Estimates, from a fitted model

For each compound: ML-estimated shear modulus G [gigapascals]; ML-estimated formation enthalpy [eV/atom]
Ag3TmF6 = 14 -2.38
Fe2.9V0.1Ge = 62 -0.11
RbSrBr3 = 8 -2.32
Nb2NiC = 90 -0.44
InCu6Pt3 = 56 -0.18
MnI4 = 7.2 -0.43
InC (Pm-3m, #221) = 59 0.74
YbMgGaO4 = 71 -3.06
Ca3Y2WO9 = 70 -3.31
Mn0.9212Co0.0588Mg0.01Ca0.01CO3 (R-3c, #167) = 47 -1.83
Sn2HF3 = 11 -1.66
Ga2Fe3Mo3O12 = 61 -1.92
ordered ZrSn0.5Ge0.5 = 60 -0.82
Nb3.97Ge0.03 = 36 -0.04
ZnSi2 = 48 0.00
Sc(CuB)2 = 90 -0.45